Estimates, from a fitted model

Using Pr2CoSi2? Its ML-estimated Debye temperature Θ_D is 327 K.
Using TiRuSn? Its ML-estimated direct band-gap energy is 0.8 electron-volts.
Using Ba2As1.5Bi0.5Se5 (P2_1, no. 4)? Its ML-estimated band gap E_g is 1.33 eV.
Using Li2TaAl? Its ML-estimated volume per atom is 16.34 Å³ per atom.
Using ScIn2Ni3Pd? Its ML-estimated Debye temperature Θ_D is 365 K.
Using CaGaAsO5? Its ML-estimated band gap E_g is 4.82 eV.
Using Nb0.85Co0.3P0.7As? Its ML-estimated lattice thermal conductivity is 12 W/(m K).
Using Ir7W? Its ML-estimated ΔH_f is -0.10 eV per atom.
Using Tc4Sn4Se17S? Its ML-estimated low-frequency dielectric constant is 21.
Using In2FeBr8? Its ML-estimated ΔH_f is -0.93 eV per atom.
Using BBaLaMgO5? Its ML-estimated elastic modulus E is 133 GPa.
Using Ni4I6O? Its ML-estimated highest phonon frequency ω_max is 574 cm⁻¹.